{"formula": "H impurity in Cu at T = 500 K", "xc": "ML-r²SCAN", "free energy of segregation to grain boundaries [eV]": -0.22}
{"formula": "As impurity in Mo at T = 650 K", "xc": "ML-r²SCAN", "free energy of segregation to grain boundaries [eV]": -1.22}